# Predictions of a model fitted to DFT for known or invented materials (not calculations)

We ran ML-r2SCAN+rVV10 on glassy 66.7GeO$_{2}$·27.5ZnO·5.8Ga$_{2}$O$_{3}$ (remark: a learned potential made the glass) and found that its elastic modulus is 69 GPa.
When Rb3Ho2PuS6 [C2/m] is calculated with ML-hybrid DFT (HSE06) (remark: 4f levels left out), the estimated band gap is 2.69 eV.
When MnNiPdAl [I-4m2, #119] is calculated with ML-DFT (r2SCAN), the plasma frequency ω$_{p}$ is 6.22 eV.
When V$_{9}$Zn$_{3}$Fe$_{12}$Co$_{8}$Pd$_{6}$ [Im-3m, #229] is calculated with ML-DFT (r2SCAN), the estimated band gap is 0.00 eV.
We ran ML-DFT (r2SCAN) on glassy As$_{24}$Sb$_{39}$Se$_{37}$ (remark: a learned potential made the glass) and found that its low-frequency dielectric constant is 27.9.
We ran ML-DFT (r2SCAN) on the (0001) surface of Ca2IrCu3 [R-3m] and found that its workfunction is 2.61 eV.
We ran ML-r2SCAN, quasi-harmonic to first order on BaMgSi [P63/mmc] and found that its mean linear thermal expansion coefficient at room temperature from r2SCAN is 14.6 ppm/°C.
We ran ML-DFT (r2SCAN) on Ti$_{4}$VIr$_{3}$(001) [Pmmm, #47] and found that its workfunction is 4.33 eV.
We ran ML-DFT (r2SCAN) on CeThTi2O8 [C2/m] and found that its estimated band gap is 1.86 eV.
We ran ML-DFT (r2SCAN) on strontium zinc oxysulfide [Cmcm, #63] and found that its total (electronic + ionic) dielectric constant is 15.0.
When glassy 57.7SnO$_{2}$·22.7In$_{2}$O$_{3}$·13.5ZrO$_{2}$·6.1GeO$_{2}$ is calculated with ML-r2SCAN+rVV10 (remark: a learned potential made the glass), the density ρ is 6.46 g/cc.
When Li$_{2}$Mg$_{2}$Te$_{3}$ [Pnma, #62] is calculated with ML-DFT (r2SCAN), the r2SCAN-calculated ε$_{inf}$ is 4.96.
When Sn$_{2}$CrNbO$_{6}$ [Fm-3m, #225] is calculated with ML-r2SCAN+U, the hole effective mass m$_{h}$* is 1.22 m_0.
When dipotassium cyanurate [Cmcm, #63] is calculated with ML-r2SCANh, the heat of formation is -1.03 eV per atom.
When AlAs0.0625Sb0.9375/InAs on InAs0.625P0.375(001) is calculated with ML-HSE06+SOC (remark: this method failed a lab check), the E$_{v}$(AlAs$_{0.0625}$Sb$_{0.9375}$) - E$_{v}$(InAs) is 0.24 eV.
We ran ML-DFT (r2SCAN) on ScIn3F6 [Fmmm] and found that its heat of formation is -2.71 eV per atom.
When TiSbSe2 [R-3m] is calculated with ML-DFT (r2SCAN), the heat of formation is -0.82 eV per atom.
We ran ML-DFT (r2SCAN) on a neutral Sc vacancy in scandium monoxide [Pm-3m, #221] (Sc-rich growth conditions) and found that its energy of formation is 0.37 eV.
We ran an ML model of the study of a defect (r2SCAN, against HSE06's band edges) on an O interstitial in SrCd$_{2}$Br$_{6}$·8H$_{2}$O [P2$_{1}$2$_{1}$2, #18] (remark: further charges may be stable) and found that its defect formation energy E$_{f}$ (E$_{F}$ at midgap, most favorable chemical potentials) is 1.83 eV.
We ran ML-r2SCANh on Lu2WO6 [P2/c] and found that its total (electronic + ionic) dielectric constant is 18.5.
We ran ML-DFT (r2SCAN) on Ba3Y2VAu3S9 [Cmcm] and found that its total (electronic + ionic) dielectric constant is 19.2.
When monolayer antimonene on Nb2CS2 is calculated with ML-r2SCAN+rVV10, the work per unit area to rigidly separate the interface is 0.30 J/m2.
When In$_{2}$Se$_{2}$Cl$_{7}$ [P4/n, #85] is calculated with ML-r2SCAN+rVV10, the hole effective mass m$_{h}$* is 13.6 m_0.
We ran an ML model of a dielectric-dependent hybrid+SOC on the β-(Al$_{x}$Ga$_{1-x}$)$_{2}$O$_{3}$ (x = 0.375)/β-AlIn$_{x}$Ga$_{1-x}$O$_{3}$ (x = 0.5) interface on a (001) β-Al$_{0.5}$Ga$_{1.5}$O$_{3}$ substrate (remark: this method failed a lab check) and found that its E$_{v}$(β-Al$_{0.75}$Ga$_{1.25}$O$_{3}$) - E$_{v}$(β-AlIn$_{0.5}$Ga$_{0.5}$O$_{3}$) is -0.19 eV.